Predictions of a model fitted to DFT for known or invented materials (not first-principles results)

With ML-r²SCAN, we obtain for intermetallic Ba3SrPd (#221) a daylight transmittance of a 10 nm film of 55.9 %. Calculations on C16H17ClN2O4 (P-1) with ML-r2SCAN+rVV10 yield a CB1–CB2 separation of 0.08 eV.